# Values estimated by a neural network for materials that may not exist (not simulated directly)

- Ca₃Ni intermetallic (Cmcm): ML-r2SCAN+rVV10 bulk modulus 24.6 GPa
- GeBi₂TeS₄ (C2/c): ML-r2SCAN+D4 bulk modulus 26.1 GPa